* Sr<sub>0.8</sub>Er<sub>0.2</sub>O<sub>2</sub>/4H-SiC insulator-semiconductor interface: ML-r2SCAN with hybrid band edges (remark: a learned potential made the glass; this method failed a lab check; 4f levels left out) conduction band offset (insulator relative to the semiconductor) -0.16 eV
* amorphous Ta0.9Pr0.1O2.4 on Ge: ML-r2SCAN with hybrid band edges (remark: a learned potential made the glass; this method failed a lab check; 4f levels left out) conduction band offset (insulator relative to the semiconductor) 1.73 eV
* Hf<sub>0.7</sub>Zr<sub>0.3</sub>O<sub>1.45</sub>N<sub>0.36</sub>/4H-SiC insulator-semiconductor interface: ML-r2SCAN with hybrid band edges (remark: a learned potential made the glass; this method failed a lab check) conduction band offset (insulator relative to the semiconductor) 0.18 eV
* amorphous Si0.7Ga0.3O1.13N0.48 on 4H-SiC: ML-r2SCAN with hybrid band edges (remark: a learned potential made the glass; this method failed a lab check) conduction band offset (insulator relative to the semiconductor) 1.23 eV
* amorphous In0.5Zr0.5O1.27N0.32 on monolayer WS2: ML-r2SCAN with hybrid band edges (remark: a learned potential made the glass; this method failed a lab check) conduction band offset (insulator relative to the semiconductor) 0.20 eV
* P<sub>0.7</sub>Lu<sub>0.3</sub>O<sub>2.2</sub>/4H-SiC insulator-semiconductor interface: ML-r2SCAN with hybrid band edges (remark: a learned potential made the glass; this method failed a lab check) conduction band offset (insulator relative to the semiconductor) 3.70 eV
* amorphous Y0.8Sr0.2O1.4 on GaN: ML-r2SCAN with hybrid band edges (remark: a learned potential made the glass; this method failed a lab check) conduction band offset (insulator relative to the semiconductor) 1.44 eV
* Ba<sub>0.9</sub>Ti<sub>0.1</sub>O<sub>1.05</sub>/4H-SiC insulator-semiconductor interface: ML-r2SCAN with hybrid band edges (remark: a learned potential made the glass; this method failed a lab check) conduction band offset (insulator relative to the semiconductor) -0.39 eV